Estimates, from a fitted model

Table. ML-estimated bandgap [electronvolts].
K2Sn(AsSe3)2 | 1.50
Ti<sub>2</sub>GaAgS<sub>6</sub> | 0.99
Li<sub>1.94</sub>Na<sub>0.06</sub>Se | 3.78
Rb<sub>2</sub>NaGdCl<sub>6</sub> | 5.82
ZrS<sub>1.9</sub>Te<sub>0.1</sub> | 1.39
Co2.71Ni0.29O4 | 1.36
AgZnInS<sub>3</sub> | 2.25
KYCdSe<sub>3</sub> | 2.55
Ba<sub>1.812</sub>H<sub>2.618</sub>Br<sub>0.9</sub>Cl<sub>0.1</sub> | 3.09
NbCu<sub>3</sub>S<sub>3.56</sub>Se<sub>0.44</sub> | 2.47
H2PbC4Br4O4 (Pbca) | 3.02
TlFe(AsS<sub>3</sub>)<sub>2</sub> | 1.49
Li<sub>2</sub>(WO<sub>2</sub>)<sub>3</sub>(Nb<sub>2</sub>O<sub>7</sub>)<sub>2</sub> | 3.40
CdBiTe<sub>2</sub>I | 1.00
P<sub>0.01</sub>As<sub>0.97</sub>In<sub>0.03</sub>Ga<sub>0.99</sub> | 1.38
Mg0.8Mn0.2Al2O4 (Fd-3m) | 5.98
P<sub>0.8</sub>Sb<sub>0.2</sub> | 0.45
Na<sub>0.94</sub>TbTl<sub>0.06</sub>S<sub>2</sub> | 3.39
Mn3Cu2.3Co0.7O8 | 0.96
TlPPb<sub>0.95</sub>Bi<sub>0.05</sub>S<sub>4</sub> | 2.18
RbV<sub>3</sub>(TeO<sub>6</sub>)<sub>2</sub> | 2.54
Rb<sub>2</sub>AgBiBr<sub>5.68</sub>I<sub>0.32</sub> | 2.14
PO<sub>0.08</sub>Sb<sub>1.92</sub> | 0.63
Ba<sub>2</sub>BiS<sub>5</sub>As | 1.71